Approximate values: calculated results with some random noise added.

Q: What is the approximate r2SCAN (VASP, unrelaxed, k points: 4, spin orbit: False) segregation energy E_seg from the bulk for Si-site Sn at the junction of amorphous Hf0.50Si0.50 with Si (sample no. 3, layer 1, site no. 2, local environment: 3 Hf, 3 Si)? A: about 0.1 eV.
At the approximate HSE06 hybrid DFT level, the energy of segregation to the interface from within GaAs for Bi in place of As at the interface of Al0.25Ga0.75As on GaAs(001) (1.56×10¹⁴ per cm²) is 0.04 eV.
The approximate HSE06 hybrid DFT acceptor level (0/-1) above Ev for a vacant B site adjacent to a vacant N site (Vac_{B}–Vac_{N}) in BN (#216) is 2.37 eV.
In this work, the GB segregation energy E_seg per defect for a Σ13(134) boundary in iridium with carbon occupying interstice 3 and with fluorine and nitrogen replacing the host atoms at the loose and tight sites respectively at the approximate r2SCAN (Ansatz, on a learned potential's structure, mesh ang: 32) level is about -0.8 eV.
Within approximate r2SCAN meta-GGA, the highest solute-jump saddle-point energy Esp for diffusion of Co-site Zn via Co vacancies in CoSi2 (#225, fluorite-type) comes to 2.04 eV.
For the valence-band edge of GeI2 above that of Mo0.5W0.5S2 of Mo0.5W0.5S2 on GeI2 (remark: this method failed a lab check: barrier for holes), approximate r2SCAN+rVV10 with HSE06 band edges yields -0.2 eV.
For the triple donor level (+3/+2) above Ev for N on O's site next to Si on In's site in bixbyite In2O3 (Ia-3) (remark: the host may rearrange around N_O–Si_In(+2)), the approximate HSE06 hybrid DFT value is about 1.4 eV.
At the approximate HSE06 hybrid DFT level, the complex binding energy for neutral defects (energy released on pairing) for Hf on the In site adjacent to Mo on the In site (Hf_{In}–Mo_{In}) in bixbyite In2O3 (#206) is -0.06 eV.
The conduction-band edge of AlNbO4 above that of Y3TaO7 for an AlNbO4(110)/Y3TaO7(100) heterostructure, according to approximate r2SCAN+rVV10 with HSE06 band edges, is about -1.3 eV.
Q: What is the approximate HSE06 hybrid DFT metastable donor level (+1/0) below Ec for Zr on the Y site adjacent to a vacant Y site (Zr_{Y}–Vac_{Y}) in cubic Y2O3 (remark: the host may rearrange around Zr_Y–v_Y(+1))? A: about 3.76 eV.
The predicted double acceptor level (-1/-2) above Ev for Ga on Si's site next to Ga on Si's site in alpha-quartz SiO2 (P3221), using approximate PBE0, is 3.59 eV.
